Machine-learning estimates, not calculations

## 2H-moly disulfide (space group P6₃/mmc, #194), Ag_Mo-Ta_Mo associate
ML-estimated HSE06 results
association energy (positive means attraction) for Ag_Mo (q = 0) + Ta_Mo (q = -1) + h⁺ → (Ag_Mo–Ta_Mo) (q = 0): 0.37 eV

## beta-trisilicon tetranitride, Al_Si-Al_Si associate
ML-predicted HSE06 results
association energy (positive means attraction) for Al_Si (q = 0) + Al_Si (q = 0) + h⁺ → (Al_Si–Al_Si) (q = +1): 0.33 eV

## AlN (aluminium nitride), Sᵢ migration, q=+2
ML-estimated r2SCAN results
migration barrier: 1.65 eV

## monoclinic hafnium(IV) oxide (space group P2₁/c, #14), Ag_Hf-Al_Hf associate
ML-HSE06 results
association energy (positive means attraction) for Ag_Hf (q = -1) + Al_Hf (q = -1) → (Ag_Hf–Al_Hf) (q = -2): 0.87 eV

## Si₂N₂O (disilicon dinitride oxide) (space group Cmc2₁, #36), F_N-Y_Si associate
ML-estimated HSE06 results
remark: shallow levels aren't counted
E(−1/−3) - E_VBM: 5.95 eV

## HfZrO4 (space group Pc), Ca on Hf's site next to Se on O's site, an ordered alloy
ML-HSE06 results
association energy (positive means attraction) for Ca_Hf (q = -2) + Se_O (q = 0) → (Ca_Hf–Se_O) (q = -2): 0.22 eV

## InGaZnO₄ (indium gallium zinc oxide) (space group P2/m, #10), Lu_In-Lu_Zn associate, ordered alloy
ML-predicted HSE06 results
association energy (positive means attraction) for EF at the CBM: 0.11 eV

## wurtzite beryllium monoxide (space group P6₃mc, #186), Laᵢ migration, q=+3
ML-r2SCAN results
migration barrier: 2.83 eV

## ZnO (zinc monoxide), As_O-Sn_Zn associate
surrogate HSE06 results
association energy (positive means attraction) for As_O (q = 0) + Sn_Zn (q = +2) → (As_O–Sn_Zn) (q = +2): 0.49 eV

## monoclinic zirconium(IV) oxide, I_O-Beᵢ associate
ML-HSE06 results
association energy (positive means attraction) for neutral pair from neutral constituents: 0.59 eV

## GaN (gallium mononitride), Hf_Ga-Mg_Ga associate
surrogate HSE06 results
association energy (positive means attraction) for Hf_Ga (q = +1) + Mg_Ga (q = -1) → (Hf_Ga–Mg_Ga) (q = 0): 0.54 eV

## ZrSiO4 (space group I41/amd), interstitial K next to interstitial K
ML-HSE06 results
association energy (positive means attraction) for Kᵢ (q = +1) + Kᵢ (q = +1) → (Kᵢ–Kᵢ) (q = +2): -0.2 eV

## beta-gallium sesquioxide, N_O-P_O associate
ML-HSE06 results
association energy (positive means attraction) for N_O (q = -1) + P_O (q = +1) → (N_O–P_O) (q = 0): 1.75 eV

## GaAs (gallium monoarsenide), Ba_Ga-Coᵢ associate
ML-predicted HSE06 results
association energy (positive means attraction) for Ba_Ga (q = 0) + Coᵢ (q = +1) → (Ba_Ga–Coᵢ) (q = +1): 0.33 eV

## zinc-blende InP (space group F-43m), Nb on In's site next to Se on P's site
ML-predicted HSE06 results
remark: shallow levels aren't counted
E(+3/+2) - E_VBM: 0.18 eV

## Cu₂O (red copper oxide) (space group Pn3̄m, #224), Ta_Cu-Kᵢ associate
ML-estimated HSE06 results
association energy (positive means attraction) for EF at the CBM: 0.11 eV